README: all listed values are machine-learned estimates of what the stated method would give and should not be cited as calculations or measurements. Some random noise has been added.

The ML-estimated HSE06 data give the pair stabilization energy (energy saved by combining two neutral defects into a neutral complex) for Sc2O3 (Ia-3) with W at an interstitial site sitting right next to a single Cu interstitial as about 0.34 eV.
The value we adopt for the ML-estimated HSE06 binding energy (separated minus paired, all defects neutral) of one Cu atom in place of a host Be atom in the first coordination shell of the Sc_i defect in wurtzite BeO is 7.4 eV.
[ML-estimated HSE06] The neutral complex binding energy for the 1NN complex of the Pd_i defect with Zr substituting for Sn in SnO is about 0.9 eV.
System: a single C atom replacing O immediately neighbouring the Mn_i defect in θ-Al2O3; functional: ML-estimated HSE06; pair binding energy (neutral charge states, negative if unbound): 5.5 eV.
ML-estimated HSE06 | a complex of interstitial Hf and one As atom in place of a host W atom at nearest-neighbour separation in WSe2 (P63/mmc) (remark: all defects neutral) | binding energy | 2.56 eV
Note that the ML-estimated HSE06 neutral binding energy (referenced to the two isolated neutral defects, positive if pairing is favoured) for one P atom in place of a host O atom directly beside a single Ni interstitial in bixbyite Y2O3 is about 4.33 eV.
The neutral complex binding energy for a defect pair in monolayer MoSe2 with a single Si atom replacing Se next to P on the Se sublattice, according to ML-estimated HSE06, is about 0.73 eV.
The short answer is that the ML-estimated HSE06 binding energy (energy released when two neutral defects form a neutral pair) for the Cu interstitial immediately neighbouring F occupying one O site in fluorite CeO2 is 0.6 eV.
With exchange and correlation described by ML-estimated HSE06, the binding energy for a defect pair in monolayer MoSe2 with Pd substituting for Mo next to the P-on-Se substitution (remark: all defects neutral) is 1.0 eV.
Entry for the 1NN complex of N substituting for C with one Ag atom in an interstitial position in 3C-SiC: ML-estimated HSE06 binding energy (neutral pair relative to its separate neutral parts, positive if bound) = 1.9 eV.
